Estimated by a model fitted to DFT

Compound  Method  Ideal work of separation (W_sep) [J m⁻²]
Pd (111) (Fm-3m) deposited on TiIr₃ (110) (Pm-3m)  estimated r²SCAN+rVV10  4.36
PtSb (10-10) (P6₃/mmc) deposited on Ni₂Si (101) (Pnma)  estimated r²SCAN+rVV10  2.1